Surrogate-model predictions

ML-predicted r2SCAN+rVV10 gives MoN(10-10) (P6_3mc) on NdCd(110) (Pm-3m) a work of separation of 3 J/m².
ML-predicted r2SCAN+rVV10 predicts that Pnma MoO3(100) on P-43m Cu3TaSe4(110) has a work of separation of 0.43 J/m².
ML-predicted r2SCAN+rVV10 predicts that Fm-3m Cu(100) on P21/m NbSe3(001) has a work of separation of 1.5 J/m².
ML-predicted r2SCAN+rVV10 predicts that InF3(0001) (R-3c) on K3Sb(0001) (P6_3/mmc) has a work of separation of 1.27 J/m².
ML-predicted r2SCAN+rVV10 gives Be(0001) (P6_3/mmc) on TiB2(10-12) (P6/mmm) a work of separation of 3.03 J/m².
ML-predicted r2SCAN+rVV10 gives P4/mbm YB4(001) on Fm-3m CdO(100) (remark: this method failed a lab check: work of separation) a work of separation of 2.4 J/m².
ML-predicted r2SCAN+rVV10 gives Gd2BiO2(001) (I4/mmm) on InTe(100) (Fm-3m) a work of separation of 1.83 J/m².
ML-predicted r2SCAN+rVV10 predicts that Pnma PtSi(011) on P63/mmc Ru2B3(10-12) has a work of separation of 3.17 J/m².
ML-predicted r2SCAN+rVV10 gives HfW2(111) (Fd-3m) on LiC(011) (Immm) (remark: this method failed a lab check: work of separation) a work of separation of 2.32 J/m².
ML-predicted r2SCAN+rVV10 predicts that Ba2NF(10-14) (R-3m) on Cu2GeSe3(010) (Cc) has a work of separation of 1.19 J/m².
ML-predicted r2SCAN+rVV10 predicts that Cu3PSe4(010) (Pmn2_1) on Li3P(10-10) (P6_3/mmc) has a work of separation of 0.56 J/m².
ML-predicted r2SCAN+rVV10 predicts that ZrRu(100) (Pm-3m) on CoPt(101) (P4/mmm) has a work of separation of 4.83 J/m².